Surrogate-model predictions

Calculations on TiS$_{2}$ (0001) covered by YNi$_{2}$ (111) with estimated r²SCAN+rVV10 (remark: this method failed a lab check: work of separation) yield a work of separation of 2.6 J/m².
With estimated r²SCAN+rVV10, we obtain for P2/c ZnWO4(110) on P-3m1 Sm2O2S(0001) a work of separation of 1.4 J/m².
With estimated r²SCAN+rVV10, we obtain for GeSb$_{2}$Te$_{4}$ (0001) covered by HoTl (100) (remark: this method failed a lab check: work of separation) a work of separation of 2.2 J/m².
Calculations on Pm-3m MgAg(110) on P212121 BeO2H2(001) with estimated r²SCAN+rVV10 (remark: this method failed a lab check: work of separation) yield a work of separation of 0.7 J/m².
With estimated r²SCAN+rVV10, we obtain for CaZrO$_{3}$ (001) covered by Fe (110) (remark: this method failed a lab check: work of separation) a work of separation of 1.7 J/m².
Calculations on P4/nmm ZrS(001) on I4/m Ta4N5(001) with estimated r²SCAN+rVV10 yield a work of separation of 1.2 J/m².
With estimated r²SCAN+rVV10, we obtain for P-3m1 Ta2C(0001) on Fd-3m ZrW2(111) a work of separation of 6.7 J/m².
Calculations on BaTiF$_{6}$ (01$\bar{1}$2) covered by LiNbO$_{2}$ (0001) with estimated r²SCAN+rVV10 yield a work of separation of 0.7 J/m².
With estimated r²SCAN+rVV10, we obtain for P6422 TaSi2(10-10) on I4/mmm CaO2(001) (remark: this method failed a lab check: work of separation) a work of separation of 5.1 J/m².
With estimated r²SCAN+rVV10, we obtain for the Pt (001)–brookite-structured TiO$_{2}$ (110) interface (remark: this method failed a lab check: a work of adhesion's change between two substrates) a work of separation of 1.1 J/m².
With estimated r²SCAN+rVV10, we obtain for Fm-3m Pb(100) on Im-3m Li(110) a work of separation of 1.2 J/m².
Calculations on YbIn (110) covered by TiAl (101) with estimated r²SCAN+rVV10 yield a work of separation of 2.4 J/m².
Calculations on Sc$_{3}$InN (100) covered by TaP (001) with estimated r²SCAN+rVV10 yield a work of separation of 3.3 J/m².
With estimated r²SCAN+rVV10, we obtain for Ge (110) covered by Ta$_{3}$Al$_{2}$C (110) (remark: this method failed a lab check: work of separation) a work of separation of 3.1 J/m².
With estimated r²SCAN+rVV10, we obtain for the Y (0001)–Si-terminated La$_{2}$SiO$_{5}$ (010) interface (remark: this method failed a lab check: a work of adhesion's change between two substrates) a work of separation of 1.4 J/m².
With estimated r²SCAN+rVV10, we obtain for TiAl(101) on LiF(001) (rock salt structure) (remark: this method failed a lab check: a work of adhesion's change between two substrates) a work of separation of 0.4 J/m².